Surrogate-model predictions

{"compound": "Fm-3m CdF2(111) on F-43m ZnS(110)", "method": "surrogate r²SCAN+rVV10", "work of separation [J m-2]": 0.46}
{"compound": "Mo2GaC(0001) (P6_3/mmc) deposited on Ir4Si5(100) (P2_1/m)", "method": "surrogate r²SCAN+rVV10", "work of separation [J m-2]": 3.97}
{"compound": "Cc Cu2SnS3(010) on F-43m CuBr(110)", "method": "surrogate r²SCAN+rVV10", "work of separation [J m-2]": 0.84}
{"compound": "R-3m Y2C(0001) on P63/mmc VP(10-10)", "method": "surrogate r²SCAN+rVV10", "work of separation [J m-2]": 2.73}